According to ML-r2SCAN with HSE06's shift, amorphous Hf56Li36Si8 oxide (remark: a learned potential made the glass; this method failed a lab check) has a predicted Tauc-plot optical bandgap of 5.68 eV.
According to ML-r2SCAN, a crystalline Ti$_3$HfN$_4$ electrode on a-HfO$_2$ (remark: a learned potential made the glass; this method failed a lab check) has an effective work function of the metal on the dielectric of 3.61 eV.
According to ML-r2SCAN, Cu with Sc in solid solution (750 K) has a grain-boundary segregation free energy ΔG$_{seg}$ of -0.79 eV.
At the ML-r2SCAN+rVV10 level, Zr$_4$Si$_6$Sn$_2$Sb$_3$Te$_3$ in P4mm shows a modulus of elasticity in shear of 64 GPa.
At the ML-r2SCAN level, Li$_2$CaHgSb$_2$ in P-1 shows a m$_h$* of 0.251 m_0.
At the ML-HSE06 level, a vacancy on the Ge sublattice ($\mathrm{V_{Ge}}$) in ZnGeO$_2$ in Pca2$_1$ (remark: further charges may be stable) shows an ε(0/1-) − E$_v$ of 0.97 eV.
At the ML-r2SCAN level, Nb$_{12}$H$_2$CN$_9$ in C2/m shows an orientation-averaged linear expansion coefficient α(300 K) of 5.9 ppm/K.
At the ML-r2SCAN level, the KGaGe (10-14) surface in P6$_3$/mmc shows a workfunction of 3.26 eV.